Machine-learning estimates, not calculations

[ML-estimated HSE06 hybrid DFT] quartz (SiO2) (space group P3_221), nearest-neighbor F_i–Cu_i pair (remark: shallow levels aren't counted): donor ionization energy (+/0) = 5.25 eV
[ML-estimated HSE06 hybrid DFT] 3C-SiC, nearest-neighbor Ge_Si–Be_Si pair: binding energy Eb for Be_Si[0] + Ge_Si[0] -> (Be_Si-Ge_Si)[0] (positive if bound) = -0.04 eV
[ML-estimated HSE06 hybrid DFT] monoclinic HfO2, nearest-neighbor Fe_Hf–Be_Hf pair: binding energy Eb for Fermi level at the conduction band minimum (positive if bound) = -0.54 eV
[ML-HSE06 hybrid DFT] monoclinic Ga2O3, nearest-neighbor Zn_Ga–Na_Ga pair (remark: shallow levels aren't counted): (2−/3−) CTL above the VBM = 2.15 eV